Estimated by a model fitted to DFT

Crystal & Symmetry & Case & Functional & Result \\
\hline
germanium & - & V_Ge vacancy beside platinum replacing a germanium atom & ML-estimated HSE06 & pair binding energy for a Fermi level at the conduction band's bottom 1.56 eV \\
wurtzite GaN & P63mc & Sn substituting for Ga paired with an extra, interstitial Be atom & ML-predicted HSE06 & association energy for Sn_Ga(+1) + Be_i(+2) → Sn_Ga–Be_i(+3) -1.06 eV \\
bulk 2H-MoS2 & - & substitutional Re on the Mo sublattice paired with Ti in place of one Mo atom & estimated HSE06 & binding energy (positive if they attract) (Re_Mo(+1) + Ti_Mo(-1) → Re_Mo–Ti_Mo(0)) 0.44 eV \\
wurtzite AlN & - & C_N-Co_i complex & ML-predicted HSE06 & association energy for C_N(-1) + Co_i(+1) → C_N–Co_i(0) 1.2 eV \\
4H-SiC & - & Sc_C-O_i complex & ML-estimated HSE06 & binding energy in the neutral charge state 1.56 eV \\
anatase TiO2 & - & Br replacing an O atom paired with S on the O site & ML-HSE06 & stabilization energy of the pair in Br_O(+1) + S_O(+4) → Br_O–S_O(+5) -0.12 eV \\
HfZrO4 & Pc & complex of W in place of one Hf atom and a Zn_Zr substitution, an ordered alloy & estimated HSE06 & pair binding energy for a Fermi level at the host's own trapped hole's level 0.2 eV \\
monoclinic HfO2 & - & F_i-N_i pair & ML-HSE06 & energy gain upon F_i(-1) + N_i(+2) → F_i–N_i(+1) 1.26 eV \\
diamond & - & nearest-neighbor pair of interstitial H and Te substituting for C & surrogate HSE06 & Fermi-level-dependent binding energy at mid-gap 2.53 eV \\
monoclinic ZrO2 & - & W on Zr's site next to interstitial Ni & ML-estimated HSE06 & complex binding energy, W_Zr(-1) + Ni_i(0) → W_Zr–Ni_i(-1) 0.62 eV \\
tetragonal SrTiO3 & I4/mcm & Cl_i-H_i complex & ML-predicted HSE06 & binding energy (positive if they attract) (Fermi level at the host's own trapped hole's level) 0.13 eV \\
quartz (SiO2) & P3221 & Cd on Si's site next to Zn on Si's site & ML-estimated HSE06 & binding energy for E_F pinned at the conduction band's bottom -2.51 eV \\
sphalerite ZnTe & - & 1NN complex of Be substituting for Zn with interstitial Cu & surrogate HSE06 & association energy for Be_Zn(0) + Cu_i(+1) → Be_Zn–Cu_i(+1) 0.18 eV \\
diamond cubic Si & Fd-3m & nearest-neighbour configuration of Al substituting for Si and an empty Si lattice site & ML-predicted HSE06 & binding energy at E_F = mid-gap 1.2 eV \\
c-BN & - & B vacancy paired with a K_i interstitial & ML-predicted HSE06 & stabilization energy of the pair in v_B(-2) + K_i(+1) → v_B–K_i(-1) 4.1 eV \\
c-In2O3 & - & interstitial C atom directly beside an interstitial Be atom & ML-HSE06 & binding energy when E_F lies at the host's own trapped hole's level -2.18 eV \\
zinc-blende ZnS & - & Be substituting for Zn adjacent to one Na atom in place of a host Zn atom & estimated HSE06 & binding energy (Fermi level at the conduction band's bottom) 0.18 eV \\
InGaZnO4 & P2/m & nearest-neighbor pair of lanthanum in place of one zinc atom and a barium atom occupying an indium site, an ordered alloy & ML-estimated HSE06 & binding energy of the +1 complex 0.13 eV \\
monoclinic Ga2O3 & - & Zn-on-Ga substitution immediately neighbouring a single Na interstitial & ML-HSE06 & complex binding energy with E_F at mid-gap 0.72 eV \\
β-Si3N4 & P63/m & Ge_Si substitutional defect directly beside Mn at an interstitial site & ML-predicted HSE06 & equilibrium binding energy at the valence band's top -0.01 eV \\
α-Al2O3 & - & 1NN complex of N occupying one O site with Ag at a site normally held by Al & surrogate HSE06 & energy lowering upon pairing, Ag_Al(0) + N_O(+2) → Ag_Al–N_O(+2) 3.06 eV \\
orthorhombic Si2N2O & - & nearest-neighbor pair of a vacancy on the O site and substitutional Te on the O sublattice & surrogate HSE06 & binding energy (positive if they attract) (Fermi level at mid-gap) 0.71 eV \\
zircon, ZrSiO4 & - & F_i defect and one Ti atom in place of a host Si atom side by side & ML-HSE06 & binding energy (positive if they attract) (Ti_Si(0) + F_i(+1) → Ti_Si–F_i(+1)) 0.57 eV \\
cubic Sc2O3 & - & single Cd atom replacing Sc adjacent to substitutional O on the Sc site & ML-HSE06 & binding energy (positive if they attract) (Cd_Sc(-1) + O_Sc(0) → Cd_Sc–O_Sc(-1)) 0.35 eV \\
hexagonal La2O3 & - & nearest-neighbor pair of interstitial O and a Ni atom at an interstitial site & estimated HSE06 & binding energy (positive if they attract) (Ni_i(+2) + O_i(0) → Ni_i–O_i(+2)) 0.21 eV \\
alpha-quartz GeO2 & P3121 & As on O's site next to Sr on Ge's site & surrogate HSE06 & Fermi-level-dependent binding energy at mid-gap 3.54 eV \\
MgO & Fm-3m & substitutional Ga on the Mg sublattice beside As in place of one O atom & ML-HSE06 & fixed-charge binding energy (q = +2) 0.07 eV \\